These calculated values have been blurred a little, so none is exact

monoclinic HfO2, 1NN complex of interstitial Cu with the Zr_Hf substitutional defect / approximate HSE06 / binding energy for E_F pinned at mid-gap: 0.13 eV